The numbers that follow are not calculations or measurements: all are machine-learned estimates of what the specified method would give. Some random noise has been added.

The predicted association energy (energy released on pairing, with all species neutral) for Ni at a site normally held by Sn and S on the O sublattice on neighbouring sites in rutile SnO2, using surrogate HSE06, is 1.12 eV.
The segregation energy obtained with surrogate r2SCAN for an interface between Ni3Sb and Si(001) containing Bi at a site normally held by Si (remark: an idealized interface) is -0.7 eV.
The surrogate r2SCAN+rVV10 prediction for the interfacial work of separation of α-cristobalite-type SiO2(111) coated with W(110), with an amount of N equivalent to 3/4 ML at the boundary (remark: this method failed a lab check: a work of adhesion's change between two substrates) is about 0.6 J/m2.
Result for substitutional Zn on the Ge site located at the Ge(001)/V3Si boundary (remark: an idealized interface), surrogate r2SCAN level, segregation energy (dopant energy at the best interface site minus that inside the semiconductor): about -1.2 eV.
The predicted relaxed work of separation (cost per unit area of detaching the film, with the impurity on the more favourable face) for ZrO2-ended cubic perovskite-type BaZrO3(001) coated with Ir(001), with 7.1 atoms of O per square nanometre at the boundary (remark: this method failed a lab check: a work of adhesion's change between two substrates), using surrogate r2SCAN+rVV10, is 1.4 J/m².
This section concerns Br at a site normally held by As and a single B vacancy in adjacent positions in the zinc-blende BAs lattice, whose neutral binding energy (referenced to the two isolated neutral defects, positive if pairing is favoured) in surrogate HSE06 is 3.11 eV.
Within the surrogate HSE06 approximation, the attachment energy (one extra neutral interstitial joining a neutral cluster, positive if bound) for the complex formed when an extra Co atom between lattice sites joins a single BeV defect in silicon takes the value about 3.7 eV.
In surrogate HSE06, the pairing energy (isolated neutral defects minus neutral pair, positive if bound) associated with a pair of adjacent defects in SiGe, ordered as zinc blende (the real alloy is random) comprising B at a site normally held by Si and the Na_Si substitutional defect is 0.8 eV.
In surrogate r2SCAN+rVV10, the relaxed work of separation (impurity left on the energetically preferred surface) associated with a layer of Rh(111) on a substrate of LiF(110) (rock salt structure) with H at 3.8 atoms per nm² sandwiched between them (remark: this method failed a lab check: a work of adhesion's change between two substrates) is about 0.7 J/m².
For Li substituting for Al next to Be substituting for Al in Al2O3 (R-3c), we find the surrogate HSE06 complex binding energy (sum of the two neutral formation energies minus that of the neutral pair) to be -0.6 eV.
With exchange and correlation described by surrogate r2SCAN+rVV10, the work of separation after relaxation for Pt(111) deposited over 1.0e15 atoms/cm² of H on MgO(110) (rock salt structure) (remark: this method failed a lab check: a work of adhesion's change between two substrates) is 1.8 J/m².
Our surrogate r2SCAN estimate of the segregation energy per dopant atom for the TaC/Si(110) interface with C on the Si sublattice (remark: an idealized interface) is about -1.9 eV.
In the case of the Li_i defect trapped by a vacancy decorated with three Se on adjacent substitutional sites in silicon, the sequential binding energy (energy with which the preformed neutral cluster holds one further neutral interstitial) from surrogate HSE06 is about 1.7 eV.
Question: For W at an interstitial site at the boundary between Si(001) and a film of amorphous Al2Hf2O7 (remark: an idealized interface; a learned potential made the glass), what is the energy of segregation (dopant at the optimal interface site minus dopant in the semiconductor) in surrogate r2SCAN? Answer: 0.0 eV.
In this work, the relaxed separation work (lower of the values for leaving the impurity on the film or on the substrate) for the Sb(0001)-on-fluorite-type CaF2(111) interface carrying 5.2e14 H atoms per square centimetre (remark: this method failed a lab check: a work of adhesion's change between two substrates) at the surrogate r2SCAN+rVV10 level is about 0.35 J/m².
The surrogate HSE06 value of the interstitial detachment energy (cost of moving the added interstitial far from the cluster, all species neutral) for a dopant-vacancy complex of composition C4V in silicon with the F interstitial attached is 1.6 eV.
